ML-r2SCAN+rVV10 shifted to the HSE06 gap gives Rb3Sb2Br9 in P-3m1 a c-axis refractive index at 589 nm of 2.4.